These calculated values have been blurred a little, so none is exact

With approximate HSE06, we obtain for S substituting for O as a nearest neighbour of Lu occupying one Hf site in monoclinic HfO2 (remark: a level of Lu_Hf–S_O may be missing) a binding energy when E_F lies at mid-gap of 0.22 eV.